Surrogate-model predictions for known or invented materials (not calculations)

When the LaGaO₃–NaSbO₃ heterointerface grown on LaAl₀.₅Ga₀.₅O₃(001) is calculated with an ML model of a dielectric-dependent hybrid + SOC (remark: this method failed a lab check), the electron barrier from the first layer into the second is -2.9 eV.
We ran an ML model of a dielectric-dependent hybrid + SOC on the CaHfₓTi₁₋ₓO₃ (x = 0.25)–NaNbO₃ heterointerface grown on SrTiO₃(001) (remark: this method failed a lab check) and found that its electron barrier from the first layer into the second is -0.7 eV.
We ran an ML model of a dielectric-dependent hybrid + SOC on the BiScₓLu₁₋ₓO₃ (x = 0.5)–PbSnO₃ heterointerface grown on Ba₀.₅Pb₀.₅SnO₃(001) (remark: this method failed a lab check) and found that its electron barrier from the first layer into the second is -0.7 eV.
When PbHf0.25Ti0.75O3/CaSnO3 on AgTaO3(001) is calculated with an ML model of a dielectric-dependent hybrid + SOC (remark: this method failed a lab check), the electron barrier from the first layer into the second is 0.8 eV.
When the SrₓCa₁₋ₓTiO₃ (x = 0.5)–KTaₓNb₁₋ₓO₃ (x = 0.25) heterointerface grown on SrZrO₃(001) is calculated with an ML model of a dielectric-dependent hybrid + SOC (remark: this method failed a lab check), the electron barrier from the first layer into the second is -0.6 eV.
When the SrSnₓGe₁₋ₓO₃ (x = 0.75)–LaScO₃ heterointerface grown on KSbO₃(001) is calculated with an ML model of a dielectric-dependent hybrid + SOC (remark: this method failed a lab check), the electron barrier from the first layer into the second is 2.6 eV.
We ran an ML model of a dielectric-dependent hybrid + SOC on CaZr0.5Sn0.5O3/LaAl0.25Sc0.75O3 on LaScO3(001) (remark: this method failed a lab check) and found that its electron barrier from the first layer into the second is 0.4 eV.
We ran an ML model of a dielectric-dependent hybrid + SOC on the PbTiO₃–AgSbO₃ heterointerface grown on LaAlO₃(001) (remark: this method failed a lab check) and found that its electron barrier from the first layer into the second is -1.8 eV.